monoclinic Cu2HgTiSe4 (space group P21, No. 4); ML-r²SCANh; ε_∞: 8.8